Estimates, from a fitted model

Columns: ML-estimated forbidden gap [electronvolts]; ML-estimated Young modulus [GPa]; ML-estimated volume per atom V₀ [Å³]; ML-estimated thermal conductivity κ [W m⁻¹ K⁻¹]; ML-estimated bulk modulus B [gigapascals]
SnNb1.96Ta0.04O6 (tin niobium tantalum oxide) (C2/c, #15), 2.4 144 12.89 2.02 118
Er2Hf2O7 (erbium hafnate), 5.0 242 12.87 1.82 175
Cs0.94Rb0.06BiS2, 1.4 30.0 32.9 0.55 22.4
HfCs4Se4 (hafnium cesium selenide), 3.0 16.2 41.2 0.51 14.8
Cs2PdS2 (cesium palladium sulfide), 1.8 36.5 29.7 1.21 32.6
Tl2Sn(SbS3)2, 1.6 35.3 26.3 0.67 24.7
Sm0.9Dy0.1ScO3 (samarium dysprosium scandium oxide), 5.5 221 12.73 2.33 176
HfSe1.27S0.73, 1.4 61 24.0 5.4 37.4
Cu3S4F, 1.5 57 16.91 3.05 65
KLiHgS2 (potassium lithium mercury sulfide), 2.2 39.1 23.3 1.14 30.8
CrIn0.98Ca0.02S2O (P4/nmm, #129), 1.4 104 16.55 2.79 91
RbCr2GaO8 (rubidium chromium gallium oxide), 2.4 47.5 15.82 2.66 30.0
KEr2Ir3Se5 (potassium erbium iridium selenide), 0.62 72 22.4 3.45 61
Bi2Ge0.24Sn0.76Te4, 0.18 47.5 32.3 0.66 34.4
Zn0.27Cd0.73Te, 1.7 43.6 31.8 2.62 43.1
Cu5Ge2S7, 1.3 83 18.33 2.73 82
AgBiS (silver bismuth sulfide), 0.48 25.1 25.3 0.447 35.8
Cs3Sb1.76Bi0.24Cl9, 2.9 18.5 33.2 0.343 13.7
PdSiSe3, 1.6 32.6 23.7 4.62 26.7
CsNaO, 2.9 31.7 21.7 1.18 29.3
O2SeY2, 3.7 161 17.14 8.2 114
Ge1.6Nd2O7Si0.4, 5.1 153 13.19 2.04 139
Pr2TcSe5 (praseodymium technetium selenide), 0.71 82 23.9 1.33 68
Cu1.99Ag0.01MnGeS4, 2.2 73 19.34 2.08 80